# Values estimated by a neural network for possibly hypothetical materials

Task: estimate the ML-GGA-PBEsol result for CoPtGeAs [P3m1, #156].
Answer: incompressibility 169 GPa

Task: estimate the ML-r2SCAN+rVV10 result for an Au(111) coating on C-ended Ti3AlC(001) (antiperovskite structure) (remark: this method failed a lab check).
Answer: separation work 2.86 J/m2

Q: What does ML-r2SCAN+rVV10 give for As2SiS7 [P1, #1]?
A: The predicted bandgap energy is 1.94 eV.

Task: estimate the ML-r²SCAN result for Ba2GaB3Se10 [P-1, #2].
Answer: shear modulus G 11.4 GPa

Task: estimate the ML model of a dielectric-dependent hybrid+SOC result for the KxAg1−xNbO3 (x = 0.5)–BaxCa1−xSnO3 (x = 0.5) heterointerface, pseudomorphic on LaScO3(001) (remark: this method failed a lab check).
Answer: barrier height for electrons going from the first layer to the second layer 0.39 eV

Q: What does ML-r²SCAN give for Sr2Au6ZnGe [C2/m, #12]?
A: The free-carrier plasma frequency is 4.08 eV.

Q: What does ML-r2SCAN+rVV10 give for monolayer MoSSe (Se side down) in contact with Ga(010)?
A: The unrelaxed separation energy per unit area is 0.38 J/m2.

Q: What does ML-r2SCAN, quasi-harmonic to first order give for CaBAsC4 [P1, #1]?
A: The r2SCAN-calculated average linear thermal expansivity at T = 300 K is 5.2 ×10⁻⁶ K⁻¹.